All results below come from a machine-learned surrogate that estimates what the named method would give; none is a calculation or measurement. Some random noise has been added.

The surrogate r2SCAN+rVV10 relaxed work of separation (impurity left on the energetically preferred surface) for the W(110)/Ni2Si(210) (Co2Si structure) interface with Si at 7.3 atoms per nm² (remark: this method has passed no lab check, and failed one on pairs that react) is 3.32 J/m2.
Q: What is the surrogate r2SCAN work of separation (relaxed, with the impurity staying on whichever surface gives the lower energy) for a film of Re(0001) on zircon-type YVO4(100) with C at a coverage of 0.43 ML at the interface (remark: not checked against measurements)? A: about 0.60 J/m².
Note that the surrogate r2SCAN film-substrate work of separation (including relaxation, with the impurity remaining on the surface where it is more stable) for the Mg(0001)/W-ended CuAl2-type W2B(001) interface with F at a dose of 6.0e14 cm^-2 (remark: not checked against measurements) is 2.4 J/m².
Our surrogate r2SCAN+rVV10 estimate of the work of separation for orthorhombic perovskite-type LaScO3(100) covered first with a sheet density of 2.2e14 O atoms per cm² and then with Cr(110) (remark: this method failed a lab check: a work of adhesion's change between two substrates) is about 1.9 J/m².
We consider the O vacancy paired with a single P atom replacing Hf at nearest-neighbour distance in HfO2 (P21/c) (remark: all defects neutral), for which the surrogate HSE06 pair binding energy is 1.87 eV.
Within the surrogate r2SCAN+rVV10 approximation, the relaxed work of adhesion for Cu(001) on ζ-Fe2N-type W2C(111) with 0.62 ML of Cr trapped beneath the film (remark: this method has passed no lab check, and failed one on pairs that react) takes the value 4.24 J/m².
The short answer is that the surrogate HSE06 pair binding energy (energy of the isolated neutral defects minus that of the neutral pair) for one Ru atom in place of a host Si atom directly beside Be substituting for Si in SiGe, ordered as zinc blende (the real alloy is random) is 0.2 eV.
The entry for TiAl(101) in contact with HfO2(210) (polar orthorhombic hafnia structure) across an interface containing Mn at 0.81 monolayer coverage (remark: this method failed a lab check: a work of adhesion's change between two substrates) records the surrogate r2SCAN+rVV10 relaxed separation work as 2.12 J/m2.
Density functional theory with surrogate r2SCAN puts the segregation energy (negative when the best interface site is more stable than a site inside the semiconductor) for Be at a site normally held by Si placed at the Au-on-SiGe(110) interface (remark: an idealized interface) at about -0.5 eV.
Our surrogate r2SCAN estimate of the dopant segregation energy for the Mg_Ge substitutional defect at the plane of contact between ScGe and Ge(111) (remark: an idealized interface) is -1.2 eV.
With exchange and correlation described by surrogate r2SCAN, the segregation energy (best interface site versus semiconductor bulk, negative values favour pile-up) for one Al atom in place of a host Si atom located at the SiGe(001)/Sc boundary (remark: an idealized interface) is -1.08 eV.
The neutral-pair binding energy that surrogate HSE06 assigns to a single O interstitial immediately neighbouring an interstitial vanadium atom in TiO2 (I41/amd) is 3.6 eV.
Property: pair binding strength (energy by which the neutral pair lies below its separate neutral constituents); system: the Ti_W substitutional defect and the Cd-on-W substitution side by side in monolayer WSe2; surrogate HSE06 value: 1.2 eV.
Within the surrogate r2SCAN approximation, the segregation energy for a single Mo interstitial located at the Si(110)/Ta5B6 (relaxed from COD 1511648) boundary (remark: an idealized interface) takes the value about -1.3 eV.
For the nearest-neighbour pair of the Zr_Sn substitutional defect and Na at an interstitial site in rutile SnO2, surrogate HSE06 gives the binding energy (neutral pair relative to its separate neutral parts, positive if bound) as 1.0 eV.
With exchange and correlation described by surrogate HSE06, the neutral-pair binding energy for the nearest-neighbour pair of the Cu interstitial and the Ni-on-Al substitution in rhombohedral LaAlO3 is 1.2 eV.
The entry for one vanadium atom in an interstitial position in the first coordination shell of Zn on the Ge sublattice in SiGe records the surrogate HSE06 neutral binding energy (referenced to the two isolated neutral defects, positive if pairing is favoured) as about 2.0 eV.
